Formula; Symmetry; Case; Theory; Remark; Result
ordered K2Al0.375Ga2.625(011) surface; Immm, #71; -; ML-r2SCAN; -; surface energy σ 0.34 J/m²
Ga2SeS; P63mc; Mg on Se's site; ML-r²SCAN+rVV10 with HSE06 band edges; further charges may be stable; ε(+/0) − Ev 0.68 eV
Be4H4N4O2Mn; P21/c; -; ML-r²SCAN+rVV10; -; electron effective mass 2.06 mₑ
amorphous Pb37Ta33W30 oxide; -; -; ML-r²SCAN+rVV10; a learned potential made the glass; Young's modulus (Y) 42.2 GPa
Na3WO(SH)S3; Pmn21, #31; -; ML-r²SCAN and r²SCAN+rVV10; -; static k value 6.09
NaBe3Cu3SeS6; P1; -; ML-r²SCAN+rVV10; -; plasma frequency 2.09 eV
AcNpN3; R-3c; -; ML-r2SCAN; -; hole effective mass mp* 1.43 mₑ
SrGa2Bi2O7; P21; -; ML-r2SCAN; -; electronic dielectric constant 3.81
Ba3Sc4O9; R3; -; ML-r²SCAN0; without LO-TO splitting; highest-frequency Γ mode without LO–TO splitting 742 cm⁻¹
YTi2As2(112) surface; I4/mmm, #139; -; ML-r2SCAN; -; workfunction 3.72 eV
amorphous Si0.7B0.15Mg0.15O1.775; -; -; ML-r2SCAN; a learned potential made the glass; dielectric constant κ (static) 4.51
face-centered cubic Pt; -; Ag in dilute solid solution; ML-r2SCAN; -; E_sol relative to the pure solute element 0.06 eV